Estimates, from a fitted model

We note that PrYO3 has an ML-estimated zero-frequency dielectric constant of 20.8.